Read every value below as a machine-learned estimate of what the stated method would give, not as a calculation or measurement. Some random noise has been added.

Evaluating the interstitial binding energy (relative to the existing neutral cluster and a distant neutral interstitial, positive if bound) for a single B interstitial attached to the N4V complex in germanium with ML-estimated HSE06 gives about 3.8 eV.
With exchange and correlation described by ML-estimated HSE06, the total binding energy (fully separated minus clustered, neutral charge states throughout) for a monovacancy with one Bi and two B substituted in its first shell in Si is 3.3 eV.
We consider N at an interstitial site as a nearest neighbour of a single Nb atom replacing Al in α-Al2O3, for which the ML-estimated HSE06 neutral binding energy (referenced to the two isolated neutral defects, positive if pairing is favoured) is about 6.0 eV.
Here the defect-defect binding energy for the nearest-neighbour pair of substitutional Be and a single Be atom replacing Si in silicon (remark: all defects neutral) is given by ML-estimated HSE06 as about 1.13 eV.
According to ML-estimated r2SCAN, the interfacial segregation energy (energy at the preferred interface site, taking the semiconductor interior as zero) for the TaB2/Si(001) heterointerface hosting a single Cr interstitial (remark: an idealized interface) equals -2.44 eV.
Next is the Au(001)/rutile-type OsO2(110) interface with S at a dose of 7.5e14 cm^-2 (remark: this method has passed no lab check, and failed one on pairs that react), where ML-estimated r2SCAN+rVV10 puts the film-substrate work of separation (including relaxation, with the impurity remaining on the surface where it is more stable) at 1.0 J/m².
